# Approximate values from a learned model for materials that may not exist

When amorphous Ti20.8Ta10.7O68.5 is calculated with ML-r2SCAN+rVV10 (remark: a learned potential made the glass), the density is 5.5 g cm⁻³.